Output of a DFT surrogate.

With ML-HSE06, we obtain for Mg2ZnCoO4 (Pmn2_1, no. 31) an estimated VBM–CBM gap of 3.29 eV. With ML-r²SCAN, we obtain for La3ScBi6O15 (P-1, no. 2) a conduction-band effective mass of 0.90 m₀. Calculations on Co3Sn3Ge4 (P6_3/mcm, no. 193) with ML-r²SCAN yield an estimated VBM–CBM gap of 0.00 eV. Calculations on the InAlP (18.75% In)/GeSn (12.5% Sn) heterojunction on a (110) Ge substrate with ML-HSE06 with spin–orbit coupling (remark: this method failed a lab check) yield a barrier height for holes going from In0.1875Al0.8125P to Ge0.875Sn0.125 of -1.76 eV.